# Approximate values from a learned model for materials that may not exist

When cubic Zr$_3$Al$_2$NiGe (Fm$\bar{3}$m) is calculated with ML-r2SCAN meta-GGA, the elastic shear modulus is 77 GPa. We ran ML-r2SCAN+rVV10 on tetragonal P$_4$O$_6$Se$_4$ (I$\bar{4}$c2) and found that its elastic shear modulus is 6.4 GPa.